These calculated values have been blurred a little, so none is exact.

Note on P hopping between interstitial positions in rock-salt magnesium oxide (3+ charge state): ΔE_m for 3D migration with approximate HSE is 1.51 eV.
Approximate HSE puts the [0 0 1] migration barrier for vanadium hopping between interstitial positions in rutile germanium dioxide (3+ charge state, unpaired electrons: 2) at about 1.08 eV.
We consider Ga migration by the vacancy mechanism in GeO2 (P42/mnm, rutile, on Ge's site, paired with a vacancy of Ge, charge -5) (remark: The guest and the vacancy have formal charges of one sign, so they may repel, and be kept together only by the definition), for which the approximate r²SCAN [1 -1 0] migration barrier is about 2.45 eV.
The (0 0 1) in-plane migration barrier obtained with approximate r²SCAN for Cr migration by the interstitial mechanism in SnO (P4/nmm, tetragonal, charge +1, unpaired electrons: 3) (remark: If the spin changes on the way, to 5 unpaired electrons, the barrier in r2SCAN could be as low as 1.24 eV; If the spin changes on the way, to 5 unpaired electrons, the barrier in HSE06 could be as low as 1.06 eV) is 2.0 eV.
Approximate HSE | Pd hopping between interstitial positions in α-quartz germanium dioxide (2+ charge state) | [0 0 1] migration barrier | about 1.2 eV
Approximate r²SCAN | Ca migration by the interstitial mechanism in HfO2 (Pca21, polar orthorhombic, charge +2) (remark: r2SCAN's barrier changed by +0.47 eV from the smaller supercell to the larger, so it may not be converged in the cell's size) | [0 0 1] migration barrier | about 2.53 eV
Going by approximate r²SCAN, the ΔE_m for 3D migration for Cl hopping between interstitial positions in wurtzite beryllium oxide (1- charge state) should be about 2.07 eV.
The approximate HSE ΔE_m for 3D migration for F migration by the vacancy mechanism in SnO2 (P42/mnm, rutile, on O's site, paired with a vacancy of O, charge +3) (remark: The guest and the vacancy have formal charges of one sign, so they may repel, and be kept together only by the definition) is 1.33 eV.
